Ba<sub>2</sub>In<sub>5</sub>Ge<sub>3</sub> (P-4m2), (112) facet; ML-r2SCAN; work function 3.6 eV